Properties predicted by machine learning

In0.9375Ga0.0625As/In0.3125Al0.6875As interface, strained to AlAs0.375Sb0.625 (001) by ML-HSE06 + spin-orbit coupling (remark: this method failed a lab check) → hole barrier from the first layer into the second 0.26 eV
In0.1875Ga0.8125As0.6875Sb0.3125/Al0.4375Ga0.5625As0.8125P0.1875 interface, strained to In0.75Ga0.25P (110) by ML-HSE06 + spin-orbit coupling (remark: this method failed a lab check) → hole barrier from the first layer into the second 0.66 eV
Zn0.0625Mg0.9375S/In0.6875Al0.3125As on GaAs(110) by ML-HSE06 + spin-orbit coupling (remark: this method failed a lab check) → hole barrier from the first layer into the second -2.49 eV
In0.1875Ga0.8125As/In0.6875Ga0.3125As0.25P0.75 on AlAs(001) by ML-HSE06 + spin-orbit coupling (remark: this method failed a lab check) → hole barrier from the first layer into the second 0.28 eV
InAs/In0.3125Al0.6875As interface, strained to AlAs0.25Sb0.75 (110) by ML-HSE06 + spin-orbit coupling (remark: this method failed a lab check) → hole barrier from the first layer into the second 0.22 eV
In0.3125Al0.6875As0.1875P0.8125/MgS interface, strained to GaAs (001) by ML-HSE06 + spin-orbit coupling (remark: this method failed a lab check) → hole barrier from the first layer into the second 2.04 eV
Cd0.5Mg0.5Te/Zn0.3125Cd0.1875Mg0.5Te interface, strained to CdTe (001) by ML-HSE06 + spin-orbit coupling (remark: this method failed a lab check) → hole barrier from the first layer into the second -0.08 eV
In0.375Al0.625P/Ge interface, strained to Ge (110) by ML-HSE06 + spin-orbit coupling (remark: this method failed a lab check) → hole barrier from the first layer into the second -1.42 eV
Ge/In0.4375Al0.5625As0.5P0.5 interface, strained to GaAs (001) by ML-HSE06 + spin-orbit coupling (remark: this method failed a lab check) → hole barrier from the first layer into the second 1.02 eV
GaSb/Zn0.25Cd0.625Mg0.125S interface, strained to GaSb (001) by ML-HSE06 + spin-orbit coupling (remark: this method failed a lab check) → hole barrier from the first layer into the second 1.81 eV
Zn0.5625Cd0.4375Se/Cd0.5625Mg0.4375S0.3125Se0.6875 on Zn0.625Cd0.375Se(001) by ML-HSE06 + spin-orbit coupling (remark: this method failed a lab check) → hole barrier from the first layer into the second 0.43 eV
AlN/In0.0625Al0.3125Ga0.625N interface, strained to ZnO (0001) by ML-HSE06 + spin-orbit coupling (remark: this method failed a lab check) → hole barrier from the first layer into the second -0.29 eV
Si0.9375Sn0.0625/Al0.5625Ga0.4375As0.75P0.25 interface, strained to Ge (001) by ML-HSE06 + spin-orbit coupling (remark: this method failed a lab check) → hole barrier from the first layer into the second 0.36 eV
In0.5Ga0.5As/AlAs0.75Sb0.25 interface, strained to GaAs (001) by ML-HSE06 + spin-orbit coupling (remark: this method failed a lab check) → hole barrier from the first layer into the second 0.24 eV
In0.375Ga0.625As/AlAs0.3125Sb0.6875 on GaP(001) by ML-HSE06 + spin-orbit coupling (remark: this method failed a lab check) → hole barrier from the first layer into the second -0.31 eV
In0.1875Ga0.8125Sb/AlAs0.5Sb0.5 interface, strained to In0.625Al0.375As (001) by ML-HSE06 + spin-orbit coupling (remark: this method failed a lab check) → hole barrier from the first layer into the second 0.99 eV